{"compound": "CsZnAs", "space_group": "P63/mmc", "method": "ML-r2SCAN+rVV10", "elastic constant C12 [GPa]": 26}